Task: estimate the ML-r²SCAN result for Y5RuIn4 in P4/mmm.
Answer: C11 94 GPa

Task: estimate the ML-r²SCAN result for Mg8ZnCuPd6 in P-31m.
Answer: logarithmic derivative of the magnetic moment with respect to volume 1.95